Learned estimates of DFT results for known or invented materials:

BaAl9ZrO18Ga (P1, triclinic) was studied in ML-DFT-r2SCAN, where its shear modulus equals 74 GPa.